Surrogate-model predictions

Q: What does ML-estimated HSE06 hybrid DFT give for a N_O-I_O pair in m-ZrO2 (remark: shallow levels aren't counted)?
A: The (3+/5+) thermodynamic transition level above the valence band edge is 1.34 eV.

Q: What does ML-HSE06 hybrid DFT give for a Li_Al-Ga_Al pair in α-Al2O3 (space group #167) (remark: shallow levels aren't counted)?
A: The (+/2+) thermodynamic transition level above the valence band edge is 0.16 eV.

Q: What does ML-estimated HSE06 hybrid DFT give for interstitial Be next to interstitial Li in wurtzite GaN (space group P63mc) (remark: shallow levels aren't counted)?
A: The (+/3+) thermodynamic transition level above the valence band edge is 2.88 eV.

Task: estimate the ML-HSE06 hybrid DFT result for Na on Hf's site next to Nb on Hf's site in monoclinic HfO2 (space group P21/c) (remark: shallow levels aren't counted).
Answer: (4-/3-) thermodynamic transition level above the valence band edge 5.31 eV

Q: What does surrogate HSE06 hybrid DFT give for In on C's site next to Sb on C's site in 4H-SiC (space group P63mc) (remark: shallow levels aren't counted)?
A: The (2+/3+) thermodynamic transition level above the valence band edge is 0.03 eV.